According to ML-r2SCAN+rVV10 with HSE06 band edges, Os(0001)/SnO monolayer (remark: this method failed a lab check) has an n-SBH of 1.72 eV. At the ML-r2SCAN+rVV10 with HSE06 band edges level, WSi2(110)/PdS2 monolayer (remark: this method failed a lab check) shows an n-SBH of 0.72 eV. At the ML-r2SCAN+rVV10 with HSE06 band edges level, monolayer PdSe2 on Pb(110) (remark: this method failed a lab check) shows an n-SBH of 0.66 eV. At the ML-r2SCAN+rVV10 with HSE06 band edges level, Pt3Sn(111)/WSi2N4 monolayer (remark: this method failed a lab check) shows an n-SBH of 1.56 eV. According to ML-r2SCAN+rVV10 with HSE06 band edges, monolayer WSe2 on Ag(111) (remark: this method failed a lab check) has an n-SBH of 0.53 eV. According to ML-r2SCAN+rVV10 with HSE06 band edges, TaSe2/SnO monolayer (remark: this method failed a lab check) has an n-SBH of 3.06 eV. At the ML-r2SCAN+rVV10 with HSE06 band edges level, IrTe2/PtSe2 monolayer (remark: this method failed a lab check) shows an n-SBH of 0.81 eV. At the ML-r2SCAN+rVV10 with HSE06 band edges level, monolayer ZrS3 on Ti(11-20) (remark: this method failed a lab check) shows an n-SBH of -0.05 eV. At the ML-r2SCAN+rVV10 with HSE06 band edges level, Rh(111)/PdSe2 monolayer (remark: this method failed a lab check) shows an n-SBH of 1.02 eV. At the ML-r2SCAN+rVV10 with HSE06 band edges level, AuAl2(111)/MoSe2 monolayer (remark: this method failed a lab check) shows an n-SBH of 0.64 eV. At the ML-r2SCAN+rVV10 with HSE06 band edges level, NiSi2(111)/MoS2 monolayer (remark: this method failed a lab check) shows an n-SBH of 0.50 eV. According to ML-r2SCAN+rVV10 with HSE06 band edges, ZrTe2/SnO monolayer (remark: this method failed a lab check) has an n-SBH of 2.71 eV. According to ML-r2SCAN+rVV10 with HSE06 band edges, monolayer PbI2 on TiN(100) (remark: this method failed a lab check) has an n-SBH of -0.59 eV. At the ML-r2SCAN+rVV10 with HSE06 band edges level, ZrN(100)/PtTe2 monolayer (remark: this method failed a lab check) shows an n-SBH of 0.60 eV. According to ML-r2SCAN+rVV10 with HSE06 band edges, NiSi2(111)/BiOI monolayer (remark: this method failed a lab check) has an n-SBH of -0.25 eV. According to ML-r2SCAN+rVV10 with HSE06 band edges, TaC(100)/PbI2 monolayer (remark: this method failed a lab check) has an n-SBH of -0.49 eV. At the ML-r2SCAN+rVV10 with HSE06 band edges level, monolayer Bi2Se3 on Mg(10-10) (remark: this method failed a lab check) shows an n-SBH of -0.87 eV. At the ML-r2SCAN+rVV10 with HSE06 band edges level, TiN(110)/Sb2Te3 monolayer (remark: this method failed a lab check) shows an n-SBH of -0.36 eV. At the ML-r2SCAN+rVV10 with HSE06 band edges level, Pd(110)/α-In2Se3 monolayer (octahedral In down) (remark: this method failed a lab check) shows an n-SBH of -0.22 eV. At the ML-r2SCAN+rVV10 with HSE06 band edges level, 1T-TaSe2/SnO monolayer (remark: this method failed a lab check) shows an n-SBH of 2.66 eV. According to ML-r2SCAN+rVV10 with HSE06 band edges, Sb(01-12)/WSSe monolayer (Se side down) (remark: this method failed a lab check) has an n-SBH of 0.94 eV. According to ML-r2SCAN+rVV10 with HSE06 band edges, VTe2/WS2 monolayer (remark: this method failed a lab check) has an n-SBH of 1.06 eV. According to ML-r2SCAN+rVV10 with HSE06 band edges, Ta2Se/WSi2N4 monolayer (remark: this method failed a lab check) has an n-SBH of 0.84 eV. At the ML-r2SCAN+rVV10 with HSE06 band edges level, TiTe2/α-In2Se3 monolayer (tetrahedral In down) (remark: this method failed a lab check) shows an n-SBH of 1.00 eV. At the ML-r2SCAN+rVV10 with HSE06 band edges level, Mg(0001)/ZrSe2 monolayer (remark: this method failed a lab check) shows an n-SBH of 0.23 eV. According to ML-r2SCAN+rVV10 with HSE06 band edges, Pb(111)/SnSe monolayer (remark: this method failed a lab check) has an n-SBH of 0.59 eV. At the ML-r2SCAN+rVV10 with HSE06 band edges level, RhTe2/BiOBr monolayer (remark: this method failed a lab check) shows an n-SBH of 0.23 eV. At the ML-r2SCAN+rVV10 with HSE06 band edges level, monolayer BiOI on PtTe (remark: this method failed a lab check) shows an n-SBH of -0.03 eV. At the ML-r2SCAN+rVV10 with HSE06 band edges level, monolayer WSe2 on WSi2(110) (remark: this method failed a lab check) shows an n-SBH of 0.63 eV. At the ML-r2SCAN+rVV10 with HSE06 band edges level, monolayer MoSSe (Se side down) on HfN(100) (remark: this method failed a lab check) shows an n-SBH of 0.40 eV. According to ML-r2SCAN+rVV10 with HSE06 band edges, Pt(100)/arsenene monolayer (remark: this method failed a lab check) has an n-SBH of 0.92 eV. At the ML-r2SCAN+rVV10 with HSE06 band edges level, monolayer PbI2 on VN(100) (remark: this method failed a lab check) shows an n-SBH of -0.32 eV.